Machine-learning estimates for known or invented materials (not first-principles results).

When Sr2Ca2In2C [I41/amd] is calculated with ML-r2SCAN, the reflectivity at 450 nm is 47.1 %. When FeRu4Zn5 [P4/mmm] is calculated with ML-r2SCAN, the logarithmic volume derivative of the magnetic moment is 0.77. We ran ML-r2SCAN+rVV10 on CoGe2LiSr2 [P-4m2] and found that its Young's modulus E is 73 GPa. When Ag2In2S3Te [C2] (T/K = 300) is calculated with ML-r2SCAN, the heat-capacity-weighted phonon–phonon linewidth in per cent of frequency is 5.36. When Cl3NS3Sc4 [P6_3mc] is calculated with ML-r2SCAN, the c-axis hole effective mass is 1.06 mₑ. When As2Se5Sr2 [P-3m1] is calculated with ML-r2SCAN+SOC, the r2SCAN+SOC band gap is 0.52 eV. When Br8CaPb3 [R-3m] is calculated with ML-r2SCAN+rVV10 shifted to the HSE06 gap, the Abbe number is 17.3. When Cu3O13SrTa2Ti3 [Pn-3] is calculated with ML-r2SCAN, the magnetic energy difference ΔE = E_other − EFM (lowest-energy other order) is 4 meV per magnetic atom.